SnH₂S₄O₁₄ (No. 65)
functional: ML-r²SCAN+rVV10
hole eff. mass: 5 mₑ

ScIn₃F₆ (No. 87)
functional: ML-r2SCAN
hole eff. mass: 1.9 mₑ

Nb₃SeBr₇ (No. 156)
functional: ML-r²SCAN+rVV10
hole eff. mass: 8 mₑ

Li₂PbMnF₆ (No. 146)
functional: ML-r²SCAN+U
hole eff. mass: 17 mₑ

Ba₃ZnTiWO₉ (No. 186)
functional: ML-r2SCAN
hole eff. mass: 4 mₑ

LiBGe2N4 (C2)
functional: an ML model of a calculation of effective masses (r²SCAN on HSE06's structure, without spin-orbit coupling)
mean hole effective mass mh*: 1.2 mₑ

TiTeO₃F₂ (No. 11)
functional: ML-r²SCAN+rVV10
hole eff. mass: 2.6 mₑ

SrLaTaVO₆ (No. 38)
functional: ML-r²SCAN+U
hole eff. mass: 5 mₑ

KSbVO₄ (No. 74)
functional: ML-r²SCAN+U
hole eff. mass: 8 mₑ

Sr₃AsP (No. 65)
functional: ML-r²SCAN+rVV10
hole eff. mass: 0.8 mₑ

Fe7Te2I10 (C2/m)
functional: ML-r²SCAN+U+rVV10
hole eff. mass: 2.7 mₑ

MgZnSiO₄ (No. 74)
functional: ML-r2SCAN
hole eff. mass: 1.9 mₑ

Rb₄Y₄MgHg₃Te₁₂ (No. 9)
functional: ML-r²SCAN+rVV10
hole eff. mass: 0.7 mₑ

Sb₁₀AsH₁₇N₂O₆ (No. 2)
functional: ML-r²SCAN+rVV10
hole eff. mass: 1.9 mₑ

In₂CaF₆ (No. 164)
functional: ML-r²SCAN+rVV10
hole eff. mass: 2.5 mₑ

H₂₆C₂₉N₆O₄ (No. 122)
functional: ML-r²SCAN+rVV10
hole eff. mass: 14 mₑ

LuTlCr₄Ag₂O₁₆ (No. 4)
functional: ML-r2SCAN
hole eff. mass: 13 mₑ

SrGa2O4 (Pnma)
functional: ML-HSE06 with spin-orbit coupling where it matters, averaged at 300 K, over all directions
average hole effective mass (HSE06): 3 mₑ

ZnF₂ (No. 137)
functional: ML-r2SCAN
hole eff. mass: 3 mₑ

CuTi₂SbO₆ (No. 147)
functional: ML-r²SCAN+rVV10
hole eff. mass: 5 mₑ

GaCrO₃ (No. 62)
functional: ML-r²SCAN+U+rVV10
mean hole effective mass mh*: 4 mₑ

Zr₂Se₃Te (No. 164)
functional: ML-r²SCAN+rVV10
hole eff. mass: 0.4 mₑ

Fr₄ZnP₂ (No. 166)
functional: ML-r²SCAN+rVV10
hole eff. mass: 1.3 mₑ

NaAuP₂S₇ (No. 15)
functional: ML-r²SCAN+rVV10
hole eff. mass: 2.6 mₑ

LiBiW₂O₈ (No. 13)
functional: ML-r2SCAN
hole eff. mass: 1.7 mₑ

LiNbF₆ (No. 148)
functional: ML-r²SCAN+rVV10, averaged at 300 K
mean hole effective mass mh*: 13 mₑ

SrYSi₄N₇ (No. 186)
functional: ML-r²SCAN+rVV10
hole eff. mass: 1.9 mₑ

LaGaOS₂ (No. 29)
functional: ML-r2SCAN
hole eff. mass: 1.5 mₑ

K₂Re₃Te₆ (No. 15)
functional: ML-r2SCAN
hole eff. mass: 1.2 mₑ

Ba2Sr6CaSb3N3 (I-4)
functional: ML-r²SCAN+rVV10
hole eff. mass: 0.5 mₑ

SnTiO₃ (No. 99)
functional: ML-r2SCAN
hole eff. mass: 0.7 mₑ

TlNbSn2O8 (P21/m)
functional: ML-r2SCAN
hole eff. mass: 2.9 mₑ